YAgS2 (Pnma, orthorhombic), for T = 300 K / ML-DFT-r2SCAN / isotopically pure lattice thermal conductivity 1.07 W/(m K)
RhSb/AlGaN2(000-1) / ML-DFT-r2SCAN / interface energy 2.28 J/m²
Cd(10-10) contact to ML PtSe2 / ML-r2SCAN+rVV10 / unrelaxed work of separation 0.50 J/m²
junction between LaScO3 and KTaO3, pseudomorphic on KNbO3(001) / an ML model of a dielectric-dependent hybrid + spin-orbit coupling (remark: this method failed a lab check) / hole barrier from the first layer into the second 0.09 eV
KCaP (P4/nmm) / ML-HSE06 with spin-orbit coupling where it matters / electron effective mass 0.35 electron masses
Zn(0001) on La2SiO5(−101) (X1 oxyorthosilicate structure) / ML-r2SCAN+rVV10 with HSE06 band edges / electron barrier 2.67 eV
NbIr3(100)/SrTiO3(100) interface, lattice match 2 / ML-r2SCAN+rVV10 (remark: this method failed a lab check) / work of separation 3.25 J/m²
hafnium pyrovanadate (Pa-3, cubic), neutral vanadium vacancy, V-rich / ML-DFT-r2SCAN / formation energy 12.56 eV
TiGeSi (11-28) surface (P6_3/mmc, hexagonal) / ML-DFT-r2SCAN / work function 4.35 eV
Be3MoN4 (C2, monoclinic) / ML-DFT-r2SCAN / electronic permittivity by r2SCAN 6.64
CuTe(001)/MgCu2(111) interface / ML-r2SCAN+rVV10 (remark: this method failed a lab check) / work of separation 1.22 J/m²
Ag2ZnSiSe2S2 (Fmm2, orthorhombic) / ML-DFT-r2SCAN / electronic permittivity 6.51
Cu(100)/Y2C(0001) interface / ML-r2SCAN+rVV10 (remark: this method failed a lab check) / work of separation 2.92 J/m²
RaZn3O4 (10-10) surface (P3_121, trigonal) / ML-r2SCAN+rVV10 / ionization energy 4.46 eV
Pd2Ag (C2/m) / ML-DFT-r2SCAN / shear modulus 45.4 GPa
SrTcF6 (R-3m) / ML-DFT-r2SCAN / electron effective mass 10.4 electron masses
V12Cd3O6F52 (P1, triclinic) / ML-r2SCAN+rVV10 (remark: without LO-TO splitting) / highest zone-center phonon 1074 cm⁻¹
amorphous 74.2SiO2·14.5Ta2O5·11.3Y2O3 / ML-DFT-r2SCAN (remark: a learned potential made the glass) / formation energy -3.07 eV/atom
LaYAl2O6 (100) surface (P-1, triclinic) / ML-DFT-r2SCAN / ionization energy 6.22 eV
ReW on a-Al2O3 / ML-DFT-r2SCAN (remark: a learned potential made the glass; this method failed a lab check) / effective work function 4.14 eV
Sr2BN2F (Pnma), Tb on Sr's site, in the growth that favours it most / ML-r2SCAN with HSE06 band edges (remark: further charges may be stable) / formation energy with Fermi level in mid gap -0.11 eV
Sc2MoTe3O12 (Pnma, orthorhombic) / ML-r2SCAN+rVV10, averaged at 300 K / mean hole mass 3.5 mₑ
ReAu (Pmma, orthorhombic), Au/Re site exchange, charge: 0 / ML-DFT-r2SCAN / energy to exchange two nearby atoms 1.52 eV
amorphous Si84Ta16 oxide / ML-r2SCAN+rVV10 (remark: a learned potential made the glass) / density 3.08 g/cm³
CaNbRh (P4/nmm, tetragonal) / ML-r2SCAN+rVV10 / plasma frequency 3.55 eV
Fe3Co5Ir2Pt (P-3m1, trigonal) / ML-DFT-r2SCAN / phonon-limited resistivity at 300 K 11.4 μΩ cm
C16H12N2OS (P-1, triclinic) / ML-DFT-HSE06 / estimated band gap 3.18 eV
C10F10Cu2O12 (P21/c) / ML-r2SCAN+rVV10 / hole mass 13.4 m_e
Cd10Ga5Cu5Se8S12 (01-15) surface (R-3, rhombohedral) / ML-r2SCAN+rVV10 / ionization energy 5.32 eV
amorphous Sr62Si38 oxide / ML-r2SCAN with HSE06's shift (remark: a learned potential made the glass; this method failed a lab check) / estimated Tauc gap 5.39 eV
YIn4Sn4 (I4/mmm), (411) surface / ML-DFT-r2SCAN / work function 4.01 eV
Ni9Au2Zn (P4/mmm) / ML-DFT-r2SCAN / estimated band gap 0.00 eV